A fitted model's guesses for materials that may not exist (not calculations):

ML-hybrid DFT (HSE06) run on C₁₄H₁₈CuN₁₂O₈ in P1̄ finished: predicted band-gap energy = 3.81 eV
ML-hybrid DFT (HSE06) run on C₅H₉NO₆P₂S in P1̄ finished: predicted band-gap energy = 4.67 eV
ML-G0W0 with spin-orbit coupling run on CsGdSe₂ in R3̄m finished: predicted band-gap energy = 3.19 eV
ML-hybrid DFT (HSE06) run on Si15H16N5O3 in P-6m2 finished: predicted band-gap energy = 2.45 eV